# Values estimated by a neural network (not simulated directly)

crystal & space group & system & method & remark & result \\
\hline
hexagonal Ba1 Be3 La1 Na1 S6 & P6$_3$/mmc, No. 194 & temp. 300 K & ML-r2SCAN+rVV10 & - & lattice thermal conductivity without isotope scattering 2.39 W/m·K \\
hexagonal Mo4 N3 & P6$_3$/mmc, No. 194 & (10$\bar{1}$0) facet & ML-r²SCAN & - & E$_{vac}$ − E$_F$ 4.85 eV \\
59B$_2$O$_3$-41Y$_2$O$_3$ glass (mol%) & - & - & ML-r2SCAN+rVV10 & a learned potential made the glass & elastic modulus (E) 85 GPa \\
cubic ZnZrF$_6$ & - & (110) facet, from the bulk band edges & ML-r²SCAN & - & VBM depth below vacuum 10.49 eV \\